Estimates from a network trained on simulations for known or invented materials (not calculations):

Calculations on TaCoNi metallic glass (atomic ratio Ta:Co:Ni = 54:39:7) with ML-r2SCAN (remark: a learned potential made the glass) yield a density (d) of 14.26 g/cm^3.
Calculations on a-Y21Hf15.8O63.2 with ML-r²SCAN+rVV10 (remark: a learned potential made the glass) yield a density (d) of 7.05 g/cm^3.
Calculations on a-Hf29.9Sr3.5Y1.4O65.3 with ML-r²SCAN+rVV10 (remark: a learned potential made the glass) yield a density (d) of 8.78 g/cm^3.
With ML-r²SCAN+rVV10, we obtain for a-Hf–Si–Al–O–N (22.4 at.% Hf, 10.2 at.% Si, 5.3 at.% Al, 39.7 at.% O and 22.3 at.% N) (remark: a learned potential made the glass) a density (d) of 7.32 g/cm^3.
Calculations on amorphous Ge27Al15Te58 with ML-r²SCAN+rVV10 (remark: a learned potential made the glass) yield a density (d) of 5.12 g/cm^3.
With ML-r²SCAN+rVV10, we obtain for a-Al28.4In11.6O60 (remark: a learned potential made the glass) a density (d) of 4.37 g/cm^3.
Calculations on WTaB metallic glass (atomic ratio W:Ta:B = 51:32:17) with ML-r2SCAN (remark: a learned potential made the glass) yield a density (d) of 16.45 g/cm^3.
Calculations on a-Ta17.6Ti10.9Te1.8O69.6 with ML-r²SCAN+rVV10 (remark: a learned potential made the glass) yield a density (d) of 6.39 g/cm^3.
With ML-r²SCAN+rVV10, we obtain for amorphous La83Y17 oxide (remark: a learned potential made the glass) a density (d) of 6.02 g/cm^3.
Calculations on a-Hf24.4Ta5.3Al3.3O67 with ML-r²SCAN+rVV10 (remark: a learned potential made the glass) yield a density (d) of 8.81 g/cm^3.
Calculations on TaCu metallic glass (atomic ratio Ta:Cu = 79:21) with ML-r2SCAN (remark: a learned potential made the glass) yield a density (d) of 15.19 g/cm^3.
With ML-r²SCAN+rVV10, we obtain for a-SbTeSe (atomic ratio Sb:Te:Se = 36:17:47) (remark: a learned potential made the glass) a density (d) of 5.38 g/cm^3.
With ML-r²SCAN+rVV10, we obtain for a-AgAsSe (atomic ratio Ag:As:Se = 35:28:37) (remark: a learned potential made the glass) a density (d) of 6.33 g/cm^3.
With ML-r²SCAN+rVV10, we obtain for a-Si–Al–O–N (30.1 at.% Si, 9.5 at.% Al, 32 at.% O and 28.4 at.% N) (remark: a learned potential made the glass) a density (d) of 2.83 g/cm^3.
With ML-r²SCAN+rVV10, we obtain for a-Zn29.9In10Si3.6Ga1.8O54.8 (remark: a learned potential made the glass) a density (d) of 5.62 g/cm^3.
With ML-r²SCAN+rVV10, we obtain for a-Sc–Al–O–N (23.9 at.% Sc, 20.3 at.% Al, 34.6 at.% O and 21.2 at.% N) (remark: a learned potential made the glass) a density (d) of 3.49 g/cm^3.